Q: What does ML-r2SCAN give for Bi2Ca2O5 (space group P21/c) (at 300 K)?
A: The v_median of heat-carrying phonons is 1.97 km s⁻¹.

Task: estimate the ML-r2SCAN+U result for Mn2MoO14S2Te (space group Cmcm) (at 300 K).
Answer: v_median of heat-carrying phonons 2.49 km s⁻¹